Learned estimates of DFT results for real and hypothetical materials (not simulated directly):

Formula & Symmetry & System & Method & Remark & Result \\
\hline
Cs2Ba2SrO4 & C2/m & - & ML-r2SCAN+rVV10 & - & compression modulus 30.8 GPa \\
orthorhombic AuCl$_6$Pa & Immm, orthorhombic & - & ML-HSE06 hybrid DFT & - & high-frequency dielectric constant ε$_∞$ 3.24 \\
tetragonal GeIn$_2$MgP$_4$ & I$\bar{4}$2m, tetragonal & - & ML-QSGW & - & predicted bandgap energy 2.45 eV \\
monoclinic C$_3$Ga$_3$Sc & Cm, monoclinic & zirconium substitutional on scandium (ZrSc) & ML-r2SCAN with HSE06 band edges & further charges may be stable & ε(+/0) − E$_v$ 1.16 eV \\